Surrogate-model predictions

Within ML-predicted r²SCAN+rVV10, NbIr(101)/Na(110) is found to have a separation work of 1.41 J m⁻².
Within ML-predicted r²SCAN+rVV10, cubic GaN(111)B/LiO(0001) is found to have a separation work of 2.24 J m⁻².
Within ML-predicted r²SCAN+rVV10, MoSi2(001)/Tl(0001) is found to have a separation work of 1.36 J m⁻².
Within ML-predicted r²SCAN+rVV10, P-3m1 CaMg2Bi2(0001) on P21/m Bi2In4S9(100) is found to have a separation work of 0.51 J m⁻².
Fm-3m Al(111) on P213 PdGa(100) was studied in ML-predicted r²SCAN+rVV10, where its separation work equals 2.25 J m⁻².
Within ML-predicted r²SCAN+rVV10, P-421m AgYTe2(001) on I4/mmm Rb2CaH4(001) is found to have a separation work of 0.26 J m⁻².
Within ML-predicted r²SCAN+rVV10, ZrGe2(010)/NbRu(111) is found to have a separation work of 4.22 J m⁻².
Within ML-predicted r²SCAN+rVV10, PtSn2(111)/Te2O5(100) (remark: this method failed a lab check: work of separation) is found to have a separation work of 1.72 J m⁻².
Within ML-predicted r²SCAN+rVV10, MgI2(0001)/SrCaGe(001) is found to have a separation work of 0.28 J m⁻².
ZrSiSe(001)/A15 W(111) was studied in ML-predicted r²SCAN+rVV10, where its separation work equals 2.01 J m⁻².
ZrN(100)/ScPt3(100) was studied in ML-predicted r²SCAN+rVV10, where its separation work equals 3.48 J m⁻².
NbRu(101)/MoSi2(110) was studied in ML-predicted r²SCAN+rVV10, where its separation work equals 4.57 J m⁻².